ML estimates for real and hypothetical materials

Calculations on ordered BaMg0.5Zn1.5Sn2 (P-4m2, tetragonal) with ML-r²SCAN yield a reflectance (dip in reflectance) of 49 %.
Calculations on rock-salt PrP with ML-r²SCAN+rVV10 yield a reflectance (dip in reflectance) of 31 %.
With ML-r²SCAN, we obtain for YbTa3Ni2SnRu2 (R3m) a reflectance (dip in reflectance) of 48 %.
With ML-r²SCAN, we obtain for HfBeSi2Ni4 (P213) a reflectance (dip in reflectance) of 44 %.
With ML-r²SCAN+rVV10, we obtain for Ca2FeNi2C2N (Cmcm, orthorhombic) a reflectance (dip in reflectance) of 39 %.
With ML-r²SCAN, we obtain for Hf3Sc3Zn4Si4Ni4 (P-62m) a reflectance (dip in reflectance) of 46 %.
Calculations on Sc3Ti3Ni2C2 (P2/m, monoclinic) with ML-r²SCAN yield a reflectance (dip in reflectance) of 43 %.
Calculations on Ru6O13 (C2/m) with ML-r²SCAN+U yield a reflectance (dip in reflectance) of 26 %.
Calculations on CaLa4Co (P21/m, monoclinic) with ML-r²SCAN yield a reflectance (dip in reflectance) of 55 %.
Calculations on Hf5MnIn6Sn6Au6 (C2/c, monoclinic) with ML-r²SCAN yield a reflectance (dip in reflectance) of 55 %.
With ML-r²SCAN, we obtain for Ti2Co3Mo4PtRh2 (P63mc, hexagonal) a reflectance (dip in reflectance) of 60 %.
Calculations on ZnScPd (P4/nmm) with ML-r²SCAN yield a reflectance (dip in reflectance) of 42 %.
With ML-r²SCAN, we obtain for ordered CuGa1.5Al0.5 (P-4m2, tetragonal) a reflectance (dip in reflectance) of 49 %.
With ML-r²SCAN, we obtain for Cu10AsIr2PbW4 (P3m1, trigonal) a reflectance (dip in reflectance) of 52 %.
Calculations on SrSbP (Cmcm, orthorhombic) with ML-r²SCAN+rVV10 yield a reflectance (dip in reflectance) of 29 %.
Calculations on Sr3NbZn6CoP6 (I4/mmm) with ML-r²SCAN yield a reflectance (dip in reflectance) of 33 %.